Surrogate-model predictions for possibly hypothetical materials.

| Crystal | Space group | Case | Method | Ionization potential (IP) [eV] |
|---|---|---|---|---|
| yttrium manganese tantalum oxide (Y3Mn2Ta3O14) | R-3m | (11-20) slab, from the bulk band edges | ML-HSE | 4.63 |
| Ti7O13 | P-1 | (-113) surface, from the bulk band edges | ML-HSE | 5.17 |